# Values estimated by a neural network

formula; symmetry; method; remark; result
Li4ZrMnN4; Imma; ML-DFT-r2SCAN; -; B_0 117 GPa
tetragonal Sr2TiO4 (001)/monoclinic BiVO4 (010) heterointerface; -; ML-r2SCAN+rVV10 with HSE06 band edges; -; barrier height for holes going from Sr2TiO4 to BiVO4 0.3 eV
BL HfZrSe4; -; ML-r2SCAN+rVV10; this method failed a lab check; separation work 0.29 J/m²
MnCu2Sn; P63/mmc; ML-DFT-r2SCAN; -; shear modulus G 42 GPa